Formula & Space group & Functional & me* [m_e] \\
\hline
BaV2WO6 & P-62m & ML-r2SCAN meta-GGA & 3.5 \\
Rb3KAu2O & No. 71 & ML-r2SCAN meta-GGA & 0.44 \\
Ca9As2S6 & No. 162 & ML-r2SCAN+rVV10 & 0.50 \\
Ga2SnSe4 & No. 87 & ML-r2SCAN+rVV10 & 0.39 \\
Na14Al4O13 & No. 14 & ML-r2SCAN meta-GGA & 0.46 \\
ordered GaSb0.5As0.5 & No. 4 & ML-HSE06 with spin-orbit coupling where it matters, over all directions & 0.075 \\
Cs2KIrCl6 & No. 225 & ML-r2SCAN+rVV10 & 0.84 \\
C6H18CaN2O7 & No. 15 & ML-r2SCAN+rVV10 & 3.9 \\
KMnBr4 & No. 2 & ML-r2SCAN+U+rVV10 & 2.74 \\
C9H9ClN4O & No. 2 & ML-r2SCAN meta-GGA & 6.4 \\
Ce(IO3)2F2 & Pna21 & ML-r2SCAN meta-GGA & 47 \\
Li8Mn3Si4O15 & No. 8 & ML-r2SCAN+U & 0.57 \\
NaBaN & P213 & ML-r2SCAN meta-GGA & 0.42 \\
KNa2ScI6 & No. 143 & ML-r2SCAN+rVV10 & 12.1 \\
Na2Hf3O6(O2) & P21/m & ML-r2SCAN meta-GGA & 2.54 \\
KRbLa2Ta4O14 & No. 3 & ML-r2SCAN meta-GGA & 0.78 \\
RbTlH2Cl4 & No. 97 & ML-r2SCAN+rVV10 & 0.70 \\
Cs4SeO5 & No. 79 & ML-r2SCAN, without spin-orbit coupling, over all directions & 0.56 \\
K2CeMgSe4 & No. 10 & ML-r2SCAN+rVV10 & 37 \\
C16H14Br4O2V & No. 2 & ML-r2SCAN+rVV10 & 12.8 \\
Fr2K4AmRh2O9 & No. 12 & ML-r2SCAN, without spin-orbit coupling, over all directions & 13.8 \\
K2Lu2HfO6 & R3m & ML-r2SCAN meta-GGA & 0.69 \\
Rb4Ba2SnSb4 & Cc & ML-r2SCAN+rVV10 & 0.48 \\
paraelectric hexagonal YGaO3 & - & ML-r2SCAN meta-GGA & 0.38 \\
Ba2MgGeO4 & No. 82 & ML-HSE06 with spin-orbit coupling where it matters, over all directions & 1.12 \\
C13H16ClNOS & No. 2 & ML-r2SCAN+rVV10 & 6.5 \\
InAs3O9 & No. 166 & ML-r2SCAN meta-GGA & 0.34 \\
Ba2HfReN5 & No. 14 & ML-r2SCAN meta-GGA & 1.24 \\
FrSrAs & No. 129 & ML-r2SCAN+rVV10 & 0.212 \\
Li2TlMnCl6 & P-1 & ML-r2SCAN+U+rVV10 & 2.16 \\
BiS2 & No. 42 & ML-r2SCAN+rVV10 & 0.35 \\
KNa3V3CrP6O24 & No. 2 & ML-r2SCAN+U & 19.3 \\